crystal; symmetry; system; theory; CV/V [MJ/(m³ K)]
Mg3Bi8P4O30; I-42m, no. 121; for T = 300 K; ML-r2SCAN+U; 2.41